Crystal; Symmetry; Case; Functional; Remark; Result
strontium sulfate; #63; Gd-on-Sr substitution, in the growth that favours it most; ML-r²SCAN with HSE06 band edges; further charges may be stable; energy of defect formation with the Fermi level at the gap centre 0.52 eV
RbFeF4·H2O; #15; -; ML-r²SCAN+U and HSE06; -; static dielectric constant 7.1
Lu2Be9Zn9Se15O6; #4; -; ML-r2SCAN meta-GGA; -; G-modulus 44.6 GPa
trigonal BaMg2As2(0001) on hexagonal BaAgP(10-10); -; -; ML-r²SCAN+rVV10; this method failed a lab check; work of separation per unit area 0.84 J m⁻²
Ra3EuRh2O9; P-3m1; -; ML-PBEsol+U; without LO-TO splitting; highest Γ-point phonon frequency 648 1/cm
In3AlO6; #2; neutral In-site vacancy, In-rich; ML-r2SCAN meta-GGA; -; defect formation enthalpy ΔHf 8.50 eV
Mg3Ti2Ga3; #193; (10-10) facet; an ML model of the study of adsorption in HSE06+D4 (starting from r²SCAN's structures); -; CO adsorption energy (HSE06+D4) -2.21 eV
Cs7Ba2FeCo4Se11; #62; -; ML-r²SCAN+rVV10; -; predicted band gap 0.95 eV
Eu3Ti3Cr9Sn3As19; #139; -; ML-r²SCAN+rVV10; without LO-TO splitting; highest Γ-point phonon frequency 303 1/cm
ScAuGe; #216; Sb-on-Ge substitution; ML-r²SCAN with HSE06 band edges; further charges may be stable; trap level Et − Ev (0/-) 0.64 eV
quadruple perovskite PrCu3Fe4O12; -; (110) facet, from the bulk band edges; ML-HSE06 hybrid DFT; 4f levels left out; ionisation energy 7.26 eV
monolayer Bi2Te3 on VS2; -; -; ML-r²SCAN+rVV10 with HSE06 band edges; this method failed a lab check; electron Schottky barrier 0.26 eV
Si25.3Mg8.8Na4.2O61.6 glass; -; -; ML-r2SCAN meta-GGA; a learned potential made the glass; εs 5.58
Fr3Mn2FeAs3; P31m; -; ML-r2SCAN meta-GGA; -; average LTC at 300 K excluding isotope scattering, from r2SCAN Boltzmann transport calculations 1.22 W/mK
YIn3Se6; #146; -; ML-r2SCAN meta-GGA; -; G-modulus 20.6 GPa
B27Sr9.4Si4.5O59 glass; -; -; ML-r²SCAN+rVV10; a learned potential made the glass; volumetric mass density 2.86 g/cm³